Estimated by a model fitted to DFT

estimated r2SCAN+rVV10 run on film of Fm-3m LaSe(100) on C2/m BaBiO3(111) (remark: this method failed a lab check: work of separation) finished: ideal work of separation (W_sep) = 3.25 J/m²
estimated r2SCAN+rVV10 run on Pd(001)/WSi-terminated W5Si3(110) interface (remark: this method has passed no lab check, and failed one on pairs that react) finished: separation work = 4.78 J/m²
estimated r2SCAN+rVV10 run on Cmc21 Mg2PN3(100) on R-3 ScCl3(0001) finished: ideal work of separation (W_sep) = 0.27 J/m²
estimated r2SCAN+rVV10 run on film of Pnma Co2Si(001) on C2/c CaGa4O7(20-1) (remark: this method failed a lab check: work of separation) finished: ideal work of separation (W_sep) = 1.6 J/m²
estimated r2SCAN+rVV10 run on film of Fm-3m Mg2Sn(110) on Immm Rb2PtS2(001) finished: ideal work of separation (W_sep) = 0.28 J/m²
estimated r2SCAN+rVV10 run on film of Imm2 Cu2GeTe3(101) on Fm-3m LaMg3(100) finished: ideal work of separation (W_sep) = 2.08 J/m²
estimated r2SCAN+rVV10 run on Pm-3m Ti3AlN(110) on I4/m Nb5Se4(110) finished: ideal work of separation (W_sep) = 2.58 J/m²
estimated r2SCAN+rVV10 run on P-6m2 MoC(10-10) on P42/mnm CoF2(101) (remark: this method failed a lab check: work of separation) finished: ideal work of separation (W_sep) = 1.03 J/m²
estimated r2SCAN+rVV10 run on film of P-3m1 Ta2C(10-10) on P4/mcc TaTe4(100) finished: ideal work of separation (W_sep) = 2.55 J/m²
estimated r2SCAN+rVV10 run on film of Im-3m Cr(100) on Fm-3m Cs2PtCl6(111) (remark: this method failed a lab check: work of separation) finished: ideal work of separation (W_sep) = 1.13 J/m²
estimated r2SCAN+rVV10 run on film of P4_2/nmc Nb4O5(201) on P-3m1 CaI2(0001) (remark: this method failed a lab check: work of separation) finished: ideal work of separation (W_sep) = 0.3 J/m²
estimated r2SCAN+rVV10 run on film of Fm-3m TaC(100) on I4/mcm Co2B(101) finished: ideal work of separation (W_sep) = 3.69 J/m²